# Learned estimates of DFT results

With ML-r²SCAN, we obtain for double perovskite WCa3O6 an effective mass of holes of 5.6 m_0.

With ML-r²SCAN, we obtain for Ti3ZrSr4O12 (I4mm, tetragonal) an effective mass of holes of 1.91 m_0.

Calculations on C8H7AlF3K (Pca21, orthorhombic) with ML-r²SCAN+rVV10 yield an effective mass of holes of 6.4 m_0.

Calculations on MoW2Se2S4 (P3m1, trigonal) with ML-r²SCAN+rVV10 yield an effective mass of holes of 0.87 m_0.

Calculations on AlK3P2 (P-1, triclinic) with ML-r²SCAN+rVV10 yield an effective mass of holes of 3.5 m_0.

With ML-r²SCAN+rVV10, we obtain for S24H16F4I2N4O4Os2 (P-1, triclinic) an effective mass of holes of 10.8 m_0.

Calculations on HgNa2SO (Ibam, orthorhombic) with ML-r²SCAN+rVV10 yield an effective mass of holes of 1.58 m_0.

With ML-r²SCAN, we obtain for AgCr4NaRb6O16 (R-3m, rhombohedral) an effective mass of holes of 21.1 m_0.

Calculations on AlGaCaTe4 (I-4, tetragonal) with ML-r²SCAN+rVV10 yield an effective mass of holes of 0.95 m_0.

With ML-r²SCAN+rVV10, we obtain for Pu2YRb3S6 (C2/m, monoclinic) an effective mass of holes of 8.6 m_0.

With ML-r²SCAN, we obtain for Ra2HoAsO6 (Fm-3m) an effective mass of holes of 2.62 m_0.

With ML-r²SCAN, we obtain for CoRbC4O4 (C2/c, monoclinic) an effective mass of holes of 23.7 m_0.

With ML-r²SCAN+rVV10, we obtain for C12H16O3S (P21, monoclinic) an effective mass of holes of 10.3 m_0.

With ML-r²SCAN+U, we obtain for C14H18N3OP (Cmc21, orthorhombic) an effective mass of holes of 10.2 m_0.

With ML-r²SCAN, we obtain for AlBeSc2BO7 (P-1, triclinic) an effective mass of holes of 4.0 m_0.

Calculations on Sc3MnO7 (P21, monoclinic) with ML-r²SCAN yield an effective mass of holes of 4.9 m_0.